Task: estimate the ML-DFT (r2SCAN) result for AlAg6Y (P-3).
Answer: θD 201 K

Task: estimate the ML-r²SCAN+rVV10 result for In4VSb4As (Pm-3m).
Answer: θD 202 K

Task: estimate the ML-DFT (r2SCAN) result for AlTc6B7Pd13 (Imm2).
Answer: θD 410 K

Q: What does ML-DFT (r2SCAN) give for Ba3GeN3F (C2/c)?
A: The θD is 256 K.

Task: estimate the ML-DFT (r2SCAN) result for Zn3Sr2Ge5 (P-4m2).
Answer: θD 259 K

Task: estimate the ML-r²SCAN+rVV10 result for Ga2Ni2GePd2Rh (P-1).
Answer: θD 316 K

Q: What does ML-DFT (r2SCAN) give for NV2W5 (I4/mmm)?
A: The θD is 411 K.

Q: What does ML-DFT (r2SCAN) give for Ca3B3Ge3O14 (P321)?
A: The θD is 547 K.